Machine-learning estimates, not calculations

Compound & Functional & Remark & Work of separation [J/m^2] \\
\hline
SrAg$_5$(0001)/MoB$_2$(10$\bar{1}$1) & ML-estimated r2SCAN+rVV10 & - & 2.4 \\
Cu$_3$Sn(100)/Sn(110) & ML-estimated r2SCAN+rVV10 & - & 1.5 \\
SrPd$_2$(110)/HgCdTe$_2$(100) [zincblende (110)] & ML-estimated r2SCAN+rVV10 & this method failed a lab check: work of separation & 1.7 \\
Mg(0001)/TmAu(111) & ML-estimated r2SCAN+rVV10 & - & 1.8 \\
Mo$_2$C(010)/Au(110) & ML-estimated r2SCAN+rVV10 & - & 3.1 \\
MgGeO$_3$(110)/AgGaS$_2$(101) & ML-estimated r2SCAN+rVV10 & - & 0.7 \\
B-terminated Mo$_2$B(001) covered by Ce(001) & ML-estimated r2SCAN+rVV10 & this method has passed no lab check, and failed one on pairs that react & 3.6 \\
Nb$_3$B$_2$(111)/PdGe(111) & ML-estimated r2SCAN+rVV10 & - & 3.8 \\
Hf(0001)/La$_2$BiO$_2$(103) & ML-estimated r2SCAN+rVV10 & - & 2.3 \\
NbTe$_2$(20$\bar{1}$)/Fe$_4$N(111) & ML-estimated r2SCAN+rVV10 & - & 1.8 \\
FeAs$_2$(010)/MgO(100) & ML-estimated r2SCAN+rVV10 & - & 0.5 \\
C2 Ni5Ge3(100) on P6/mmm YSi2(10-10) & ML-estimated r2SCAN+rVV10 & - & 3.4 \\
P4/mmm MnGa(001) on Pnma PtSi(011) & ML-estimated r2SCAN+rVV10 & - & 3.1 \\
Nb-terminated NbB$_2$(0001) covered by CuZn(110) & ML-estimated r2SCAN+rVV10 & this method has passed no lab check, and failed one on pairs that react & 4 \\
P42/mnm MoO2(001) on P4/mmm MnGa(001) & ML-estimated r2SCAN+rVV10 & - & 2.7 \\
Fm-3m HgF2(111) on Fd-3m Si(111) & ML-estimated r2SCAN+rVV10 & - & 2.9 \\